1. Fe22Pd3Pt3 (Amm2): ML-HSE06 predicted energy band gap 0.0 eV
2. KCa5Cl12 (P21/m): ML-HSE06 predicted energy band gap 0.1 eV
3. Ca14CdMgO16 (P4mm, No. 99): ML-HSE06 predicted energy band gap 4.6 eV
4. Ba3ThCd2Sb4P2 (C2/m): ML-HSE06 predicted energy band gap 0.2 eV
5. Hf2Zr2SnPd5S20 (P-1): ML-G0W0 with spin-orbit coupling predicted energy band gap 1.3 eV
6. SrHg3Ti4O12 (Im-3, No. 204): ML-HSEsol predicted energy band gap 3.0 eV
7. Zn3Ga2WO9 (Cmcm, No. 63): ML-HSE06 predicted energy band gap 3.2 eV
8. C20H28N6O6S2 (P-1, No. 2): ML-HSE06 predicted energy band gap 3.7 eV
9. Ca2ZrO4 (C2/m): ML-HSE06 predicted energy band gap 5.0 eV
10. CaP2 (Cmce, No. 64): ML-HSE06 predicted energy band gap 0.9 eV
11. Ga6GeAs4Se5 (Imm2, No. 44): ML-HSE06+D3 predicted energy band gap 1.2 eV
12. MgAl2Se4 (P2/m, No. 10): ML-HSE06 predicted energy band gap 2.6 eV
13. AgCoS (P213): ML-G0W0 with spin-orbit coupling predicted energy band gap 0.5 eV
14. Cs2IrCl5F (I4mm, No. 107): ML-HSE06 predicted energy band gap 1.5 eV
15. KNaAg2I4 (I222, No. 23): ML-HSE06 predicted energy band gap 2.6 eV
16. Ga(OH)2F (P21/m): ML-HSE06 predicted energy band gap 5.9 eV
17. AlV9O15 (P-1, No. 2): ML-HSE06 predicted energy band gap 1.7 eV
18. KInCr2O8 (R-3): ML-HSE06 predicted energy band gap 4.0 eV
19. InZr2N3 (P21/m): ML-HSE06 predicted energy band gap 1.0 eV
20. GaNi2SbO6 (R3, No. 146): ML-HSE06 predicted energy band gap 3.5 eV
21. NdYSc2O6 (Ibca, No. 73): ML-HSE06 (remark: 4f levels left out) predicted energy band gap 5.3 eV
22. (NO2)Te6(SO4)5F15 (P1, No. 1): ML-HSE06 predicted energy band gap 4.3 eV
23. Li2SrCl4 (I-4): ML-GW (G₀W₀@r²SCAN) predicted energy band gap 9.0 eV
24. ordered Na0.5Li0.5C6 (P-6m2, No. 187): ML-HSE06 predicted energy band gap 0.0 eV